ML-r²SCAN gives K2(H3PO4)(SeO4) (Pc) an electronic contribution to the dielectric constant of 2.29.
ML-r²SCAN+rVV10 with HSE06 band edges gives a film of Li(100) on SnO2(110) (remark: this method failed a lab check) a ΦBn of -0.61 eV.
ML-r²SCAN with HSE06 band edges predicts that ScGa on N-terminated diamond(001) (remark: this method failed a lab check) has a ΦBn of 3.44 eV.
ML-r²SCAN gives a crystalline ZrWC2 gate electrode on amorphous HfO2 (remark: a learned potential made the glass; this method failed a lab check) an effective workfunction Φ_eff of 4.01 eV.
ML-r²SCAN gives Y2GeIr7Rh (P4/mmm) a Drude plasma energy ħΩ_p of 3.90 eV.
ML-r²SCAN predicts that the sodium yttrium indium sulfide Na4YIn3S8 (R-3m) has an estimated bandgap of 2.13 eV.
ML-r²SCAN+U gives CuVF5·H2O (C2) an estimated bandgap of 1.08 eV.
ML-HSE06 on a learned potential's paths gives Te hopping between interstitial positions in ordered Cd0.75Zn0.25Te (P-43m) (path: the easiest) a diffusion barrier of 0.26 eV.
ML-r²SCANh gives Mn3O(OH)4 (P321) a formation enthalpy of -1.55 eV per atom.
ML-r²SCAN gives InHg2BS4 (I-4) a r2SCAN high-frequency relative permittivity of 8.9.
ML-r²SCAN predicts that Sr(IO3)2 (P-1) has a hole eff. mass of 4.8 m_e.
ML-r²SCAN gives (W,B)Ox-inserted amorphous SiO2/HfO2 (inserted cations: 75% W, 25% B) (remark: a learned potential made the glass; this method failed a lab check; the HfO2 is largely crystalline) a threshold voltage shift of -0.209 V.
ML-r²SCAN gives the (110) MgCa(CN2)2 surface (I212121) an ionisation energy of 5.53 eV.
ML-r²SCAN+rVV10 gives P63/mmc Mg(0001) on I41md NbP(001) (remark: this method failed a lab check) a work of separation of 2.75 J/m^2.
ML-r²SCAN predicts that Ge3Ir2Te3 (R-3) has an electronic contribution to the dielectric constant of 15.5.
ML-r²SCAN gives the magnesium zinc nickel oxide MgZn2NiO4 (Pmn21) (temperature: 300) an average lattice thermal conductivity κL at 300 K without isotope scattering (Boltzmann transport equation, r2SCAN) of 29.6 W m⁻¹ K⁻¹.
ML-HSEsol predicts that Cd2ZnAlSi2As5Te (P1) has an electronic contribution to the dielectric constant of 9.6.
ML-r²SCAN predicts that ordered Hf5Al7.5Ga1.5AgPt5 (Cm) has a bulk modulus K of 155 GPa.
ML-r²SCAN gives the (100) surface of Zn4La6O12Te (I-43m) (from the bulk band edges) an ionisation energy of 3.98 eV.
ML-r²SCAN+rVV10 predicts that a dilute La impurity in Sb (R-3m) has a solution energy referenced to the solute's elemental chemical potential of -1.26 eV.
ML-HSE06+SOC predicts that In0.9375Ga0.0625P/GaAs0.5Sb0.5 on In0.625Al0.375As(001) (remark: this method failed a lab check) has a ΔEc (GaAs0.5Sb0.5 relative to In0.9375Ga0.0625P) of 0.13 eV.
ML-r²SCAN+rVV10 gives P6/mmm LaGa2(10-11) on Fm-3m Rb2S(110) (remark: this method failed a lab check) a work of separation of 0.74 J/m^2.
ML-HSE06 predicts that F_O in n = 2 Ruddlesden–Popper phase SrPr2Al2O7 (remark: further charges may be stable; 4f levels left out) has a transition level ε(0/+1) measured from the VBM of 4.50 eV.
an ML model of a learned potential predicts that amorphous La–Si–Mg–O–N (25 at.% La, 14.3 at.% Si, 1.6 at.% Mg, 41.3 at.% O and 17.7 at.% N) has a mass density (ρ) of 5.24 g/cm^3.